Rough figures, taken from calculations and perturbed at random

With approximate HSE06, we obtain for Sc on Hf's site next to W on Hf's site in monoclinic HfO2 in P21/c an Eb ((Sc_Hf-W_Hf)^{2-} formed from Sc_Hf^{1-} + W_Hf^{1-}, energy released on pairing) of -0.42 eV.
With approximate HSE06, we obtain for the (B_C–Ga_Si) defect complex in 4H-silicon carbide an Eb ((B_C-Ga_Si)^{1-} formed from B_C^{0} + Ga_Si^{1-}, energy released on pairing) of 0.38 eV.
Calculations on the (Fe_Ga–Li_i) defect complex in monoclinic gallium oxide with approximate HSE06 yield an Eb (neutral defects, energy released on pairing) of 1.07 eV.
Calculations on Al on Si's site next to F on O's site in alpha-quartz SiO2 in P3221 with approximate HSE06 yield an Eb ((Al_Si-F_O)^{2-} formed from Al_Si^{1-} + F_O^{1-}, energy released on pairing) of -1 eV.
Calculations on the (Cl_S–Ta_Mo) defect complex in molybdenite (molybdenum disulfide) in P6_3/mmc, hexagonal with approximate HSE06 yield an Eb ((Cl_S-Ta_Mo)^{1-} formed from Cl_S^{0} + Ta_Mo^{1-}, energy released on pairing) of 0.71 eV.
With approximate HSE06, we obtain for the (Si_Ga–V_P) defect complex in zinc blende gallium phosphide (remark: Si_Ga–v_P can rearrange into a lower defect; v_P can rearrange into a lower defect) an Eb ((Si_Ga-V_P)^{1-} formed from Si_Ga^{1+} + V_P^{2-}, energy released on pairing) of 0.92 eV.
With approximate HSE06, we obtain for the (La_Zr–La_Zr) defect complex in zircon-type ZrSiO4 an Eb (EF at midgap, energy released on pairing) of -0.12 eV.
With approximate HSE06, we obtain for the (V_N–H_i) defect complex in wurtzite gallium nitride (remark: the atom fills the vacancy) an Eb ((V_N-H_i)^{2+} formed from V_N^{1+} + H_i^{1+}, energy released on pairing) of 0.43 eV.
Calculations on C on O's site next to Ta on Hf's site in HfZrO4 in Pc (an ordered alloy) with approximate HSE06 (remark: the host may rearrange around C_O–Ta_Hf(+7); C_O–Ta_Hf(+7) may not be converged; the host may rearrange around C_O(+6); C_O(+6) may not be converged) yield an Eb (Fermi level at the host's own trapped hole's level, energy released on pairing) of -0.62 eV.
With approximate HSE06, we obtain for C on Si's site next to O on N's site in β-Si3N4 in P63/m (remark: C_Si–O_N(-7) can rearrange into a lower defect; the host may rearrange around C_Si–O_N(-7); C_Si–O_N(-7) may not be converged; some electrons of C_Si–O_N(-7) may be the host's own; C_Si(-4) can rearrange into a lower defect; some electrons of C_Si(-4) may be the host's own; C_Si(-4) may not be converged; the host may rearrange around O_N(-3); some electrons of O_N(-3) may be the host's own) an Eb ((C_Si-O_N)^{7-} formed from C_Si^{4-} + O_N^{3-}, energy released on pairing) of 0.48 eV.
Calculations on the (Ge_Si–O_i) defect complex in diamond cubic silicon with approximate HSE06 yield an Eb (EF at the VBM, energy released on pairing) of -0.03 eV.
Calculations on the (Si_Al–Zr_Al) defect complex in corundum (alumina) with approximate HSE06 yield an Eb (EF at midgap, energy released on pairing) of -0.7 eV.
With approximate HSE06, we obtain for the (Mg_B–Mg_B) defect complex in h-boron nitride (remark: Mg_B–Mg_B can rearrange into a lower defect) an Eb (neutral defects, energy released on pairing) of 2.91 eV.
With approximate HSE06, we obtain for the (V_O–H_i) defect complex in cubic yttrium oxide in Ia-3, cubic (remark: the atom fills the vacancy) an Eb ((V_O-H_i)^{1+} formed from V_O^{2+} + H_i^{1-}, energy released on pairing) of 2.56 eV.
Calculations on the (Ti_Mg–V_Mg) defect complex in rock salt magnesium oxide with approximate HSE06 yield an Eb ((Ti_Mg-V_Mg)^{2-} formed from Ti_Mg^{0} + V_Mg^{2-}, energy released on pairing) of 0.32 eV.
Calculations on the (Li_Zn–Li_Zn) defect complex in zinc blende ZnSe with approximate HSE06 yield an Eb ((Li_Zn-Li_Zn)^{0} formed from Li_Zn^{1-} + Li_Zn^{1-} + 2 h⁺, energy released on pairing) of 0.76 eV.
Calculations on the (Mg_Al–V_La) defect complex in rhombohedral perovskite lanthanum aluminate with approximate HSE06 yield an Eb ((Mg_Al-V_La)^{4-} formed from Mg_Al^{1-} + V_La^{3-}, energy released on pairing) of -0.29 eV.
With approximate HSE06, we obtain for Y on Zr's site next to interstitial F in monoclinic ZrO2 in P21/c (remark: Y_Zr–F_i can rearrange into a lower defect; F_i can rearrange into a lower defect) an Eb ((Y_Zr-F_i)^{2-} formed from Y_Zr^{1-} + F_i^{1-}, energy released on pairing) of 0.27 eV.
With approximate HSE06, we obtain for the (Sc_Ti–V_O) defect complex in antiferrodistortive strontium titanate (remark: sensitive to the host's soft mode; the perfect host can distort, which the reference lacks) an Eb (neutral defects, energy released on pairing) of 2.3 eV.
Calculations on the (N_As–Se_As) defect complex in zinc blende gallium arsenide in F-43m, cubic with approximate HSE06 yield an Eb (EF at midgap, energy released on pairing) of -0.02 eV.
With approximate HSE06, we obtain for the (N_O–Zr_Sc) defect complex in C-type scandium oxide (remark: N_O–Zr_Sc(+5) has rearranged away from the named sites; N_O–Zr_Sc(+5) may not be converged) an Eb ((N_O-Zr_Sc)^{5+} formed from N_O^{4+} + Zr_Sc^{1+}, energy released on pairing) of -1.49 eV.